Estimates from a network trained on simulations for materials that may not exist (not first-principles results)

Task: estimate the ML-r2SCAN result for MgCrO4 [C2/m].
Answer: effective mass of a hole (m*_h) 6 m_e

Task: estimate the ML-r2SCAN result for CaSiTeO6 [P6322].
Answer: effective mass of a hole (m*_h) 6 m_e

Task: estimate the ML-r2SCAN result for CeLiPO [Pna2_1].
Answer: effective mass of a hole (m*_h) 1.4 m_e

Task: estimate the ML-r2SCAN result for K6Ba3Th4Pa2O19 [P4_2nm].
Answer: effective mass of a hole (m*_h) 1.9 m_e

Task: estimate the ML-r2SCAN result for Mg3SrO4 [Cmmm].
Answer: effective mass of a hole (m*_h) 1.5 m_e

Q: What does ML-r²SCAN+rVV10 give for C11H9BrTe2O2 [P-1]?
A: The effective mass of a hole (m*_h) is 3 m_e.

Task: estimate the ML-r2SCAN result for Li4CaCr3O12 [I-4].
Answer: effective mass of a hole (m*_h) 10 m_e

Q: What does ML-r2SCAN give for LiBa3PuO6 [R-3c]?
A: The effective mass of a hole (m*_h) is 15 m_e.

Q: What does ML-r2SCAN give for Ba2TiO3F2 [P4/nmm]?
A: The effective mass of a hole (m*_h) is 1.6 m_e.

Q: What does ML-r²SCAN+rVV10 give for MgHgTe2 [P3m1]?
A: The effective mass of a hole (m*_h) is 0.7 m_e.

Task: estimate the ML-r²SCAN+U+rVV10 result for Cd(AsF6)2 [P-1].
Answer: effective mass of a hole (m*_h) 20 m_e

Task: estimate the ML-r2SCAN result for Zn4ZrTiO8 [C2/m].
Answer: effective mass of a hole (m*_h) 2.1 m_e

Task: estimate the ML-r2SCAN result for Li3Y2InF12 [C2/c].
Answer: effective mass of a hole (m*_h) 17 m_e

Q: What does ML-r2SCAN give for Ba2RhVO6 [R-3]?
A: The effective mass of a hole (m*_h) is 3.2 m_e.

Task: estimate the ML-r2SCAN result for Ba4TiSi6Pb3O24 [P2_1].
Answer: effective mass of a hole (m*_h) 9 m_e

Task: estimate the ML-r²SCAN+rVV10 result for K4Rb4Pa2PtSe15S8 [P3].
Answer: effective mass of a hole (m*_h) 5 m_e

Q: What does ML-r2SCAN give for Ra2YV3O11 [P2_1/c]?
A: The effective mass of a hole (m*_h) is 11 m_e.

Q: What does ML-r2SCAN give for NaSc2AgO4 [P4/mmm]?
A: The effective mass of a hole (m*_h) is 1.4 m_e.

Task: estimate the ML-r²SCAN+rVV10 result for ScPoBr [Pmmn].
Answer: effective mass of a hole (m*_h) 0.30 m_e

Q: What does ML-r²SCAN+rVV10, averaged at 300 K give for ScSbO4 [I41/a]?
A: The average hole effective mass is 4 m_e.

Task: estimate the ML model of a calculation of effective masses (r²SCAN on HSE06's structure, without spin-orbit coupling) result for Al8GeC7 [P31m].
Answer: average hole effective mass 1.5 m_e

Q: What does ML-r2SCAN give for SrSb2Se4 [Pnma]?
A: The effective mass of a hole (m*_h) is 0.9 m_e.

Q: What does ML-r²SCAN+rVV10 give for PtB12H12 [C2/c]?
A: The effective mass of a hole (m*_h) is 4 m_e.

Task: estimate the ML-r²SCAN+rVV10 result for Ge3Mo2O12 [P2_1/c].
Answer: effective mass of a hole (m*_h) 4 m_e